| Crystal | Method | Remark | Result |
|---|---|---|---|
| junction between YScO$_3$ and LaAl$_{0.25}$Sc$_{0.75}$O$_3$, (001) orientation, at the in-plane lattice constant of PrScO$_3$ | an ML model of a dielectric-dependent hybrid + SOC | this method failed a lab check | hole barrier from the first layer into the second 0.0 eV |
| TlErS$_2$(0001)/cubic GeTe(100) interface | ML-r2SCAN+rVV10 | this method failed a lab check | work of separation 0.3 J/m² |